Rough figures, taken from calculations and perturbed at random.

This section concerns the Mo Σ7(123) GB with one vacancy at the expanded site and one at the compressed site, whose grain boundary segregation energy per defect in approximate r2SCAN (Ansatz, relaxing) is -2.5 eV.
For a Σ27(115) grain boundary in Cu with S for its roomy atom, in a 2-fold cell, the approximate HSE06 (Ansatz, on a learned potential's structure, coarse mesh) grain boundary segregation energy per defect is -0.88 eV.
For a 2-fold supercell of the molybdenum Σ3(112) grain boundary containing an open-site vacancy, the approximate LDA (VASP, on a learned potential's structure) grain boundary segregation energy per defect is about -0.1 eV.
Entry for a Σ13(134) grain boundary in Ir with C at interstitial site 3, F at the roomy substitutional site and N at the tight substitutional site: approximate r2SCAN+rVV10 (Ansatz, on a learned potential's structure, grain ang: 10, mesh ang: 24) grain boundary segregation energy per defect = about -1.44 eV.
In this work, the grain boundary segregation energy per defect for a Σ17(223) grain boundary in Ir with H in hole 2 and C in hole 3 and N for its roomy atom and P for its tight atom at the approximate r2SCAN (VASP, on a learned potential's structure, coarse mesh) level is about -1.24 eV.
We report the approximate r2SCAN (VASP, on a learned potential's structure, mesh ang: 32) grain boundary segregation energy per defect for the Σ11(113) Rh GB in a 2-fold simulation cell with solute H inserted into interstitial void 1 as 0.24 eV.
The approximate DFT-r2SCAN prediction for the grain boundary segregation energy per defect of a Σ3 twist (110) grain boundary in Cu, second form, with its roomy atom taken out, in a 2-fold cell is 0.19 eV.
For a (112̄2) grain boundary of ruthenium whose interstitial holes 2 and 3 are both filled by C, approximate r2SCAN (Ansatz, on a learned potential's structure, coarse mesh) gives the grain boundary segregation energy per defect as -0.9 eV.
If approximate DFT-r2SCAN is used for a (10-11) grain boundary in Ru with C in hole 1 and C in hole 3, the resulting grain boundary segregation energy per defect is -0.4 eV.
Question: For a Σ13(134) Rh grain boundary with S at interstitial site 3, what is the grain boundary segregation energy per defect in approximate r2SCAN (Ansatz, on a learned potential's structure, mesh ang: 44)? Answer: -2.44 eV.
With exchange and correlation described by approximate DFT-r2SCAN, the grain boundary segregation energy per defect for the Σ3(111) GB in Mo with interstitial C at site 3 in a 2× supercell is -1.05 eV.
